Estimated by a model fitted to DFT

When interstitial N diffusion in θ-Al2O3 (3+ charge state) is calculated with ML-r²SCAN, the migration barrier is 1.22 eV.

We ran ML-predicted r²SCAN on interstitial Co diffusion in 4H-CSi (neutral charge state) and found that its migration barrier is 1.36 eV.